Estimates for ideal, clean interfaces

P63/mcm Hf5Si3(10-11) on Im-3m Ta(110) by ML-r²SCAN+rVV10 => work of separation 3.93 J/m²
P21/c Ca3WO6 (010) covered by P-4m2 Si3Ge (110) [diamond structure (100)] by ML-r²SCAN+rVV10 => work of separation 1.55 J/m²
Pb(111) on CaSnO3(001) (orthorhombic perovskite structure) by ML-r²SCAN+rVV10 (remark: this method failed a lab check: a work of adhesion's change between two substrates) => work of separation 0.82 J/m²
Fdd2 Ag2O3 (010) covered by P63/mmc NiAs (10-10) by ML-r²SCAN+rVV10 (remark: this method failed a lab check: work of separation) => work of separation 4.31 J/m²
Im-3m Na (111) covered by P63/mmc Ti3Al (20-21) by ML-r²SCAN+rVV10 => work of separation 1.19 J/m²
P63/mmc Ti2GaN (10-10) covered by Fm-3m NbN (100) by ML-r²SCAN+rVV10 => work of separation 1.37 J/m²
Fm-3m CoSi2 (110) covered by Im-3m W (100) by ML-r²SCAN+rVV10 => work of separation 4.86 J/m²
P21/m TaS3(10-2) on Fm-3m Ni(100) by ML-r²SCAN+rVV10 => work of separation 2.13 J/m²
C2/m In2Ge2O7 (010) covered by P63/mmc Co (0001) by ML-r²SCAN+rVV10 (remark: this method failed a lab check: work of separation) => work of separation 1.54 J/m²
R-3c Ni3C (10-14) covered by Pm-3m NdHg (110) by ML-r²SCAN+rVV10 => work of separation 3.25 J/m²
I-4 Ti3Ge (101) covered by Pnnm Pd2B (101) by ML-r²SCAN+rVV10 => work of separation 3.63 J/m²
P63/mmc Cd(10-10) on R-3m CuRhO2(10-14) by ML-r²SCAN+rVV10 (remark: this method failed a lab check: work of separation) => work of separation 2.13 J/m²
I-42d CuInSe2 (110) covered by Im-3m Ta (110) by ML-r²SCAN+rVV10 (remark: this method failed a lab check: work of separation) => work of separation 2.69 J/m²
P63/mmc Hf (10-11) covered by I4/mcm Pt3Ge (101) by ML-r²SCAN+rVV10 => work of separation 5.03 J/m²
Pm-3m TiRe (111) covered by P4/mmm MnIr (112) by ML-r²SCAN+rVV10 => work of separation 5.2 J/m²
I41/amd ZrSiO4(110) on Fm-3m NaI(100) by ML-r²SCAN+rVV10 => work of separation 0.32 J/m²